Machine-learning estimates:

Au3In on InGaAs2(001)
functional: ML-r²SCAN
specific interfacial energy: 0.43 J/m2

diamond(110) covered by HfGa$_2$
functional: ML-r²SCAN
specific interfacial energy: 3.56 J/m2

Hf2Ni on BeTe(001)
functional: ML-r²SCAN
specific interfacial energy: 0.46 J/m2

GaN(10$\bar{1}$0) covered by Hf
functional: ML-r²SCAN
specific interfacial energy: -2.57 J/m2

AlGaN$_2$(0001) covered by RuB$_2$
functional: ML-r²SCAN
specific interfacial energy: 1.86 J/m2

CdS(000$\bar{1}$) covered by HfSn
functional: ML-r²SCAN
specific interfacial energy: -0.57 J/m2

ScPd on Ge(111)
functional: ML-r²SCAN
specific interfacial energy: 0.05 J/m2

β-Ga$_2$O$_3$(100) covered by GdSi
functional: ML-r²SCAN
specific interfacial energy: -3.33 J/m2

Ge(111) covered by LaZn
functional: ML-r²SCAN
specific interfacial energy: -1.31 J/m2

β-Ga$_2$O$_3$(010) covered by MoB
functional: ML-r²SCAN
specific interfacial energy: 2.47 J/m2

AlAs(110) covered by TiSb$_2$
functional: ML-r²SCAN
specific interfacial energy: 1.05 J/m2

ZrW2 on β-Ga2O3(100)
functional: ML-r²SCAN
specific interfacial energy: -2.34 J/m2